1. orthorhombic Sc₇W₃O₂₀ in P2₁2₁2, no. 18: ML-DFT-HSE06 predicted least direct gap 1.56 eV
2. cubic Na₂BeAl₃Tl₄F₁₇ in Fm3̄m, no. 225: ML-DFT-r2SCAN predicted least direct gap 5.32 eV